A fitted model's guesses:

| crystal | space group | functional | result |
|---|---|---|---|
| Fe₁₅Po₁₆ | P1, #1 | ML-r2SCAN+U | elastic constant C13 20 GPa |
| Cu3Ga | Pmmn | ML-r2SCAN | vib. free energy (600 K) -159 meV atom⁻¹ |
| RbCeScGa3S7 | Fmm2 | ML-r2SCAN+rVV10 and HSE06 | largest thin-film piezoelectric coefficient e31,f 0.281 C m⁻² |
| VCoAs (vanadium cobalt arsenide) | P6₃/mmc, #194 | ML-r2SCAN | spectral extent of optical hyperbolicity 0.000 eV |
| Rb₂N₃ (rubidium nitride) | Fmmm, #69 | ML-r2SCAN+rVV10 | vib. free energy (600 K) -131 meV atom⁻¹ |
| Ca2Sb2O7 | Cmc21 | ML-r2SCAN | electronic polarizability 15.8 Å³ per formula unit |
| Cu₃Cd₂Ga intermetallic | R3̄m, #166 | ML-r2SCAN | minimum unscreened plasma frequency 6.07 eV |
| Zr3Rh9Sn3B2 | P-62m | ML-r2SCAN | largest principal plasma frequency 4.71 eV |